Estimated by a model fitted to DFT

Crystal  Theory  Remark  Work per unit area to separate the interface into two free surfaces [J/m²]
Fm-3m NbN(100) on R-3m MgCN2(01-12)  ML-r²SCAN+rVV10  this method failed a lab check: work of separation  1.28
NdTe(100)/Bi12SiO20(100)  ML-r²SCAN+rVV10  this method failed a lab check: work of separation  1.51
P4/mcc NbTe4(100) on P-3m1 TiTe2(0001)  ML-r²SCAN+rVV10  -  0.27
I4/mcm Fe2B(101) on P3221 SiO2(01-11)  ML-r²SCAN+rVV10  this method failed a lab check: work of separation  1.61
YbHg(100)/c-BN(110)  ML-r²SCAN+rVV10  this method failed a lab check: work of separation  1.73
TaB(001)/PdCu3(111)  ML-r²SCAN+rVV10  -  3.98
Fe3O4(111)/hexagonal MoTe2(0001)  ML-r²SCAN+rVV10  this method failed a lab check: work of separation  0.92
Nb(110)/Cu2CdSiTe4(001)  ML-r²SCAN+rVV10  this method failed a lab check: work of separation  2.24
Pmn21 Cu2CdSiS4(010) on R-3m RbNdS2(0001)  ML-r²SCAN+rVV10  -  0.27
Pnma PtSi(101) on Im-3m Na(110)  ML-r²SCAN+rVV10  -  1.74
BP(110)/In4Te3(010)  ML-r²SCAN+rVV10  -  0.71
PdCoO2(01-12)/ZnO(10-10)  ML-r²SCAN+rVV10  this method failed a lab check: work of separation  1.37